Machine-learning estimates, not calculations

CaPdF$_{6}$(01$\bar{1}$2) [R$\bar{3}$] covered by Ag(111) [Fm$\bar{3}$m] / ML-predicted r2SCAN+rVV10 (remark: this method failed a lab check: work of separation) / work of separation 1.1 J/m²